compound & functional & remark & W_sep [J/m^2] \\
\hline
Rh (001) coating on TaSi2 (10−11) (C40 type) & ML-r²SCAN+rVV10 & this method failed a lab check & 5.10 \\
CoAl (110) coating on Sn-terminated Zr2SnC (0001) (211 MAX type) & ML-r²SCAN+rVV10 & this method failed a lab check & 2.80 \\
Ba (110) coating on S-terminated Ti2SC (0001) (211 MAX type) & ML-r²SCAN+rVV10 & this method failed a lab check & 2.15 \\
Al (111) coating on WB (112) (α-MoB type) & ML-r²SCAN+rVV10 & this method failed a lab check & 2.88 \\
Mo(110) on Ca-ended CaTiO3(010) (orthorhombic perovskite structure) & ML-r²SCAN+rVV10 & this method failed a lab check & 1.34 \\
RuAl (110) coating on Al-terminated Ti2AlN (0001) (211 MAX type) & ML-r²SCAN+rVV10 & this method failed a lab check & 4.11 \\
Ir(111) on LaB6(111) (calcium hexaboride structure) & ML-r²SCAN+rVV10 & this method failed a lab check & 3.07 \\
Os(0001) on YTaO4(010) (M′-fergusonite structure) & ML-r²SCAN+rVV10 & this method failed a lab check & 0.91 \\
Pb (001) coating on Ta-terminated TaN (10−11) (tungsten carbide structure) & ML-r²SCAN+rVV10 & this method failed a lab check & 2.23 \\
Li (110) coating on B-terminated W2B (001) (CuAl2 type) & ML-r²SCAN+rVV10 & this method failed a lab check & 2.47 \\
K (110) coating on Ga2O3 (010) (β-gallia structure) & ML-r²SCAN+rVV10 & this method failed a lab check & 1.26 \\
Ag (001) coating on MgF2 (101) (rutile type) & ML-r²SCAN+rVV10 & this method failed a lab check & 0.46 \\
Pt(111) on MoB2(10−14) (rhombohedral MoB2 structure) & ML-r²SCAN+rVV10 & this method failed a lab check & 4.01 \\
Mg (0001) coating on Ta3N5 (011) (pseudobrookite type) & ML-r²SCAN+rVV10 & this method failed a lab check & 1.28 \\
Ru (0001) coating on Al-terminated Ti2AlN (0001) (211 MAX type) & ML-r²SCAN+rVV10 & this method failed a lab check & 4.78 \\
Os (0001) coating on MgGa2O4 (001) (spinel type) & ML-r²SCAN+rVV10 & this method failed a lab check & 1.08 \\
Cr(110) on Mo2N(001) (anti-anatase structure) & ML-r²SCAN+rVV10 & this method failed a lab check & 3.82 \\
Na (110) coating on ReB2 (10−10) (rhenium diboride type) & ML-r²SCAN+rVV10 & this method failed a lab check & 1.74 \\
TiAl(101) on Ti-ended Ti2AlC(0001) (211 MAX structure) & ML-r²SCAN+rVV10 & this method failed a lab check & 4.19 \\
Nb (110) coating on TaN-terminated TaN (10−11) (tungsten carbide structure) & ML-r²SCAN+rVV10 & this method failed a lab check & 4.02 \\
Pb (111) coating on Ta2C (01−11) (anti-CdI2 type) & ML-r²SCAN+rVV10 & this method failed a lab check & 1.80 \\
Rh (111) coating on HfN (001) (rock salt type) & ML-r²SCAN+rVV10 & this method failed a lab check & 4.41 \\
K (110) coating on Zr-terminated CaZrO3 (010) (orthorhombic perovskite type) & ML-r²SCAN+rVV10 & this method failed a lab check & 0.59 \\
Pt (001) coating on TiC (110) (rock salt type) & ML-r²SCAN+rVV10 & this method failed a lab check & 5.03 \\